Machine-learning estimates, not calculations

P21/c HfO2(10-1) on C2/m HgCdO2(11-1) by surrogate r2SCAN+rVV10 => work of separation W_sep 1.4 J m⁻²
Cmcm TaB(111) on P63/mmc Zr2InN(0001) by surrogate r2SCAN+rVV10 => work of separation W_sep 4.7 J m⁻²
I4/mmm In(110) on Fd-3m HfMo2(100) by surrogate r2SCAN+rVV10 => work of separation W_sep 3.2 J m⁻²
Au (100) [Fm-3m]/SrSnO3 (101) [Pnma] interface by surrogate r2SCAN+rVV10 (remark: this method failed a lab check: work of separation) => work of separation W_sep 1.2 J m⁻²
Pm-3n V3Sb(100) on Cmcm TiSi2(001) by surrogate r2SCAN+rVV10 => work of separation W_sep 3.1 J m⁻²
I4/mcm W2B(211) on P4/mmm NbRu(111) by surrogate r2SCAN+rVV10 => work of separation W_sep 5.3 J m⁻²
Pm-3m HoHg(100) on C2/c ZnSiO3(110) by surrogate r2SCAN+rVV10 (remark: this method failed a lab check: work of separation) => work of separation W_sep 2.6 J m⁻²
Cu6Sn5 (001) [C2/c]/ZrO2 (001) [P4_2/nmc] interface by surrogate r2SCAN+rVV10 (remark: this method failed a lab check: work of separation) => work of separation W_sep 0.8 J m⁻²
CoPt (101) [P4/mmm]/MgBe2N2 (0001) [P-3m1] interface by surrogate r2SCAN+rVV10 (remark: this method failed a lab check: work of separation) => work of separation W_sep 1.2 J m⁻²
Na (111) [Im-3m]/LaB6 (111) [Pm-3m] interface by surrogate r2SCAN+rVV10 => work of separation W_sep 1.1 J m⁻²
ZrIr3 (111) [Pm-3m]/La (0001) [P6_3/mmc] interface by surrogate r2SCAN+rVV10 => work of separation W_sep 3.7 J m⁻²
Pa-3 PdAs2(100) on P63/mmc Ti3SiC2(10-12) by surrogate r2SCAN+rVV10 => work of separation W_sep 2 J m⁻²